{"formula": "CrO3", "sg": "P21/m", "case": "C on O's site", "xc": "ML-DD-RSH-CAM", "remark": "further charges may be stable", "trap level E_t − E_v (0/−) [eV]": 3.36}
{"formula": "NZP-type SrZr4(PO4)6", "case": "Au at the Sr position", "xc": "ML-r2SCAN with HSE06 band edges", "remark": "further charges may be stable", "trap level E_t − E_v (0/−) [eV]": 2.84}
{"formula": "Ga2SeS4", "sg": "I4/m", "case": "S vacancy", "xc": "ML-DFT-HSE06", "remark": "further charges may be stable", "trap level E_t − E_v (0/−) [eV]": 1.26}
{"formula": "Ni2CdGeSe4", "sg": "Pmn21", "case": "As at the Se position", "xc": "ML-r2SCAN with HSE06 band edges", "remark": "further charges may be stable", "trap level E_t − E_v (0/−) [eV]": 0.46}
{"formula": "Ag2CdSnSeS3", "sg": "Cm", "case": "F on S's site", "xc": "ML-DFT-HSE06", "remark": "further charges may be stable", "trap level E_t − E_v (0/−) [eV]": 1.05}
{"formula": "magnesium aluminum arsenide Mg6AlAs5", "sg": "Pnn2", "case": "As vacancy", "xc": "ML-DD-RSH-CAM", "remark": "further charges may be stable", "trap level E_t − E_v (0/−) [eV]": 1.56}
{"formula": "ZrNBr", "sg": "R-3m", "case": "Se on Br's site", "xc": "ML-r2SCAN+rVV10 with HSE06 band edges", "remark": "further charges may be stable", "trap level E_t − E_v (0/−) [eV]": 0.55}
{"formula": "CaF2", "sg": "Fm-3m", "case": "F vacancy", "xc": "ML-DFT-HSE06", "remark": "further charges may be stable", "trap level E_t − E_v (0/−) [eV]": 8.56}
{"formula": "CdBeS2", "sg": "Pna21", "case": "Br on S's site", "xc": "ML-r2SCAN with HSE06 band edges", "remark": "further charges may be stable", "trap level E_t − E_v (0/−) [eV]": 3.37}
{"formula": "potassium nickel plutonium sulfide KNiPuS3", "sg": "Cmcm", "case": "Ba at the K position", "xc": "ML-DFT-HSE06", "remark": "further charges may be stable", "trap level E_t − E_v (0/−) [eV]": 1.50}
{"formula": "RaMg3Sb2As4", "sg": "P1", "case": "Sb vacancy", "xc": "ML-r2SCAN with HSE06 band edges", "remark": "further charges may be stable", "trap level E_t − E_v (0/−) [eV]": 0.48}
{"formula": "CaAlSiO4F", "sg": "C2/c", "case": "S at the F position", "xc": "ML-DFT-HSE06", "remark": "further charges may be stable", "trap level E_t − E_v (0/−) [eV]": 2.86}
{"formula": "Cu2CdGeSe3S", "sg": "Cm", "case": "Li on Cd's site", "xc": "ML-DFT-HSE06", "remark": "further charges may be stable", "trap level E_t − E_v (0/−) [eV]": 0.05}
{"formula": "Al2Sn(BO3)2F2", "sg": "I41/amd", "case": "S on F's site", "xc": "ML-DFT-HSE06", "remark": "further charges may be stable", "trap level E_t − E_v (0/−) [eV]": 2.29}
{"formula": "strontium calcium iridium oxide Sr7CaIr2O12", "sg": "R32", "case": "Ir on the Sr site", "xc": "ML-DD-RSH-CAM", "remark": "further charges may be stable", "trap level E_t − E_v (0/−) [eV]": 2.21}
{"formula": "Y11O15As", "sg": "P1", "case": "As on the O site", "xc": "ML-DFT-HSE06", "remark": "further charges may be stable", "trap level E_t − E_v (0/−) [eV]": 0.84}